A fitted model's guesses for materials that may not exist

Calculations on Ag9In2Ga intermetallic in P4/mmm, No. 123 with ML-r²SCAN yield a Drude plasma energy ħΩ_p of 7.9 eV.

Calculations on Hf3Zr4Ti4Zn3Ir2 in I-43m, No. 217 with ML-r²SCAN yield a Drude plasma energy ħΩ_p of 1.6 eV.

With ML-r²SCAN, we obtain for SrY4Mg7Ga2 in P1 a Drude plasma energy ħΩ_p of 2.4 eV.

With ML-r²SCAN, we obtain for BaZn3In4 intermetallic in P4/mmm, No. 123 a Drude plasma energy ħΩ_p of 5.5 eV.

Calculations on HoZn4Ga3Cu2Si8 in C2/m, No. 12 with ML-r²SCAN yield a Drude plasma energy ħΩ_p of 3.2 eV.

With ML-r2SCAN, from the Fermi surface, we obtain for Zr3N (zirconium nitride) in R-3c, No. 167 a mean free-carrier plasma frequency ω_pl of 2.8 eV.

Calculations on ordered Sc2Mg0.5Zn0.5Ga in R-3m, No. 166 with ML-r²SCAN yield a Drude plasma energy ħΩ_p of 2.7 eV.

Calculations on PdTe2S4 in Cmmm, No. 65 with ML-r2SCAN+rVV10 yield a Drude plasma energy ħΩ_p of 3.9 eV.

Calculations on Hf2Zr3MoIr2Pd2 in Fmmm, No. 69 with ML-r²SCAN yield a Drude plasma energy ħΩ_p of 3.8 eV.

Calculations on Ga5Co2BiRh2 intermetallic in Amm2, No. 38 with ML-r²SCAN yield a Drude plasma energy ħΩ_p of 3.3 eV.

Calculations on Sr5Ag2Ru5O20 in R3m with ML-r²SCAN yield a Drude plasma energy ħΩ_p of 0.9 eV.

With ML-r²SCAN, we obtain for BaAl4Sn intermetallic in F-43m, No. 216 a Drude plasma energy ħΩ_p of 5.8 eV.

Calculations on TiCuAs2 (titanium copper arsenide) in P-3m1, No. 164 with ML-r²SCAN yield a Drude plasma energy ħΩ_p of 4.3 eV.

With ML-r²SCAN, we obtain for CeRh2CP in Cmcm a Drude plasma energy ħΩ_p of 2.2 eV.

Calculations on Sc12Cr2Co3Te3S4 in P2_1/m, No. 11 with ML-r²SCAN yield a Drude plasma energy ħΩ_p of 1.5 eV.

Calculations on SrLa8Ir4 intermetallic in C2/m, No. 12 with ML-r²SCAN yield a Drude plasma energy ħΩ_p of 2.0 eV.

Calculations on YNi2RhZr intermetallic in P4/mmm, No. 123 with ML-r²SCAN yield a Drude plasma energy ħΩ_p of 4.0 eV.

Calculations on C4Mo3Co in P4/mmm with ML-r²SCAN yield a Drude plasma energy ħΩ_p of 4.6 eV.

Calculations on BaLa2Ni intermetallic in R-3m, No. 166 with ML-r²SCAN yield a Drude plasma energy ħΩ_p of 2.5 eV.

Calculations on BiSc2MoO8 (bismuth scandium molybdenum oxide) in Cmmm, No. 65 with ML-r²SCAN yield a Drude plasma energy ħΩ_p of 2.4 eV.

Calculations on FeNi5Rh2 in I4/mmm with ML-r²SCAN yield a Drude plasma energy ħΩ_p of 5.4 eV.

Calculations on La3AgGa3Ge2 (lanthanum silver gallium germanide) in P-62m, No. 189 with ML-r²SCAN yield a Drude plasma energy ħΩ_p of 2.8 eV.

Calculations on Y3RhZn2 intermetallic in Cmmm, No. 65 with ML-r²SCAN yield a Drude plasma energy ħΩ_p of 3.9 eV.

With ML-r2SCAN+rVV10, we obtain for Nb2Te2Se in C2/m, No. 12 a Drude plasma energy ħΩ_p of 1.6 eV.